Estimates for ideal, clean interfaces

brownmillerite Ba<sub>2</sub>In<sub>2</sub>O<sub>5</sub> (100) on a sulvanite-type Cu<sub>3</sub>TaTe<sub>4</sub> (100) substrate by ML-estimated r2SCAN+rVV10 -> work of separation (WoS) 1.1 J/m²
CsCl-type ThTe (110) on a cubic ZrRh<sub>3</sub> (110) substrate by ML-estimated r2SCAN+rVV10 -> work of separation (WoS) 4.5 J/m²
D03 Fe<sub>3</sub>Si (110) on a Pu2C3-type Y<sub>2</sub>C<sub>3</sub> (110) substrate by ML-estimated r2SCAN+rVV10 -> work of separation (WoS) 2.3 J/m²
P4/nmm WO3(001) on R-3c LaAlO3(01-12) by ML-estimated r2SCAN+rVV10 -> work of separation (WoS) 2.3 J/m²
hcp Os (10-11) on a bcc Ta (110) substrate by ML-estimated r2SCAN+rVV10 -> work of separation (WoS) 6.8 J/m²
bcc Mo (110) on an orthorhombic HfSi (001) substrate by ML-estimated r2SCAN+rVV10 -> work of separation (WoS) 4 J/m²
tetragonal V<sub>8</sub>N (100) on a chalcopyrite AgInTe<sub>2</sub> (001) substrate by ML-estimated r2SCAN+rVV10 (remark: this method failed a lab check: work of separation) -> work of separation (WoS) 2.4 J/m²
fcc Ag (100) on a bcc Nb (110) substrate by ML-estimated r2SCAN+rVV10 -> work of separation (WoS) 2.8 J/m²
Ca(111) on PbWO4(101) (scheelite structure) by ML-estimated r2SCAN+rVV10 (remark: this method failed a lab check: a work of adhesion's change between two substrates) -> interfacial cleavage energy 1.4 J/m²
P63/mmc Os(0001) on Fm-3m Co(111) by ML-estimated r2SCAN+rVV10 -> work of separation (WoS) 5.1 J/m²
orthorhombic Ni<sub>3</sub>B (010) on a rhombohedral RbPrSe<sub>2</sub> (0001) substrate by ML-estimated r2SCAN+rVV10 (remark: this method failed a lab check: work of separation) -> work of separation (WoS) 0.6 J/m²
CsCl-type SmRh (100) on an orthorhombic ScSi (001) substrate by ML-estimated r2SCAN+rVV10 -> work of separation (WoS) 3.6 J/m²
hexagonal NiSb (10-10) on a tetragonal CuGaS<sub>2</sub> (101) substrate by ML-estimated r2SCAN+rVV10 (remark: this method failed a lab check: work of separation) -> work of separation (WoS) 0.7 J/m²
Pa-3 SrN2O6(110) on F-43m ErNiSb(110) by ML-estimated r2SCAN+rVV10 -> work of separation (WoS) 1.1 J/m²
hexagonal LaZn<sub>5</sub> (0001) on an AlB2-type ThNi<sub>2</sub> (0001) substrate by ML-estimated r2SCAN+rVV10 -> work of separation (WoS) 3.6 J/m²
P6/mmm ThNi2(0001) on C2/m TaTe2(20-1) by ML-estimated r2SCAN+rVV10 -> work of separation (WoS) 1.8 J/m²
cubic ZrIr<sub>3</sub> (100) on a δ-NbN (100) substrate by ML-estimated r2SCAN+rVV10 -> work of separation (WoS) 4 J/m²
Fm-3m Al(111) on R-3m TlSbTe2(0001) by ML-estimated r2SCAN+rVV10 (remark: this method failed a lab check: work of separation) -> work of separation (WoS) 0.4 J/m²
tetragonal Y<sub>2</sub>BiO<sub>2</sub> (001) on a cubic V<sub>3</sub>Si (100) substrate by ML-estimated r2SCAN+rVV10 -> work of separation (WoS) 2.6 J/m²
Cmcm ScSi(010) on Pm-3m TlBr(110) by ML-estimated r2SCAN+rVV10 (remark: this method failed a lab check: work of separation) -> work of separation (WoS) 1 J/m²
rock-salt TbTe (100) on a cubic GaP (100) substrate by ML-estimated r2SCAN+rVV10 (remark: this method failed a lab check: work of separation) -> work of separation (WoS) 1.1 J/m²
bcc Nb (100) on a γ-AgI (100) substrate by ML-estimated r2SCAN+rVV10 (remark: this method failed a lab check: work of separation) -> work of separation (WoS) 1.9 J/m²
cubic NiMnSb (111) on a cubic K<sub>2</sub>Pt (110) substrate by ML-estimated r2SCAN+rVV10 (remark: this method failed a lab check: work of separation) -> work of separation (WoS) 1.5 J/m²
tetragonal Y<sub>2</sub>BiO<sub>2</sub> (001) on a trigonal AgScSe<sub>2</sub> (10-14) substrate by ML-estimated r2SCAN+rVV10 (remark: this method failed a lab check: work of separation) -> work of separation (WoS) 2.1 J/m²
fcc Cu (100) on a cubic YZn (110) substrate by ML-estimated r2SCAN+rVV10 -> work of separation (WoS) 2.9 J/m²
orthorhombic HfSi<sub>2</sub> (021) on a cubic AlAs (110) substrate by ML-estimated r2SCAN+rVV10 (remark: this method failed a lab check: work of separation) -> work of separation (WoS) 1.2 J/m²
hexagonal MoC (10-10) on a tetragonal LaOF (100) substrate by ML-estimated r2SCAN+rVV10 (remark: this method failed a lab check: work of separation) -> work of separation (WoS) 0.8 J/m²
hexagonal ZrNi<sub>3</sub> (0001) on a tetragonal Ir<sub>3</sub>Si (101) substrate by ML-estimated r2SCAN+rVV10 -> work of separation (WoS) 5.2 J/m²
hexagonal Nb<sub>2</sub>GaC (0001) on an orthorhombic CoGe<sub>2</sub> (201) substrate by ML-estimated r2SCAN+rVV10 -> work of separation (WoS) 4.4 J/m²
tetragonal Sr<sub>4</sub>P<sub>2</sub>O (101) on a triclinic Fe<sub>3</sub>Al<sub>2</sub>Si<sub>3</sub> (001) substrate by ML-estimated r2SCAN+rVV10 -> work of separation (WoS) 1.7 J/m²
tetragonal InGaP<sub>2</sub> (112) [zincblende (110)] on an α-SrTa<sub>2</sub>O<sub>6</sub> (001) substrate by ML-estimated r2SCAN+rVV10 -> work of separation (WoS) 0.6 J/m²
rhombohedral Ni<sub>3</sub>Se<sub>2</sub> (10-11) on an orthorhombic TlI (111) substrate by ML-estimated r2SCAN+rVV10 (remark: this method failed a lab check: work of separation) -> work of separation (WoS) 0.5 J/m²